Learned estimates of DFT results for possibly hypothetical materials:

BaAlO4 (space group P1) by ML-hybrid DFT (HSE06) => estimated VBM–CBM gap 3.18 eV
CaRuAs2 (space group P4/nmm) by ML-DFT (r2SCAN) => intraband plasma frequency 5.16 eV
Ba3Lu8HfGe2O20 (space group P-1), (001) surface by ML-DFT (r2SCAN) => ionisation energy 4.18 eV
La4TiB6Ir7W (space group Im-3m) by ML-DFT (r2SCAN) => bulk modulus K 195 GPa
PdBi2 on AlN(10-10) by ML-DFT (r2SCAN) => interfacial energy σ 2.29 J/m2
PbCu2SiSe4 (space group P3121) by ML-hybrid DFT (HSE06) => estimated VBM–CBM gap 1.85 eV
SrHfxTi1−xO3 (x = 0.75)/BaxSr1−xHfO3 (x = 0.5) heterojunction (substrate: SrSnO3(001)) by an ML model of a dielectric-dependent hybrid with spin–orbit coupling (remark: this method failed a lab check) => conduction-band offset (Ba0.5Sr0.5HfO3 minus SrHf0.75Ti0.25O3) 0.94 eV
AlNbO4 (space group C2/m), N-on-O substitution (N_O) by ML-r²SCAN with HSE06 band edges (remark: further charges may be stable) => E(0/+) - E_VBM 1.20 eV
Ag2MgGeTe4 (space group I-42m), neutral Ag monovacancy (V_Ag), Ag-rich conditions by ML-DFT (r2SCAN) => defect formation energy 0.34 eV
TmV2 (space group P63/mmc), neutral Tm vacancy, Tm-rich by ML-DFT (r2SCAN) => defect formation energy 2.73 eV
BaCdTeSe (space group I212121) by ML-r²SCAN+rVV10 => ΔE_f -1.40 eV/atom
InGaTe3 (space group Cc), Te-on-In antisite (Te_In) by ML-DD-RSH-CAM (remark: further charges may be stable) => E(0/+) - E_VBM 0.34 eV